Learned estimates of DFT results:

ML-r2SCAN gives Ba2CaTiSn2O9 (P21/c, No. 14) a static k value of 35.
ML-RPBE predicts that the (112) surface of CaCu4In2 (I4/mcm) has a ΔE_O (RPBE) of -0.3 eV.
ML-r2SCAN predicts that amorphous FeLaP (atomic ratio Fe:La:P = 81:9:10) (remark: a learned potential made the glass) has a ρ of 7.1 g/cm3.
ML-r2SCAN predicts that NaLi6BiO6 (R-3m, No. 166) has a static k value of 9.
ML-r2SCAN gives YTi (Pm-3m, No. 221) a ρ(300 K) of 100 μΩ-cm.
an ML model of a dielectric-dependent hybrid+SOC predicts that the SrZr0.5Hf0.5O3/LaSc0.75Lu0.25O3 heterojunction, pseudomorphic on SrTiO3(001) (remark: this method failed a lab check) has an E_v(first layer) - E_v(second layer) of -0.8 eV.
ML-r2SCAN predicts that the (112) face of Sn5Ta3O12F (P-1, No. 2) has an ionisation energy of 5.8 eV.
ML-HSE06+SOC gives the In0.6875Al0.3125As0.5625P0.4375/In0.375Al0.25Ga0.375P0.75Sb0.25 heterojunction, pseudomorphic on InP(110) (remark: this method failed a lab check) an E_c(second layer) - E_c(first layer) of 0.2 eV.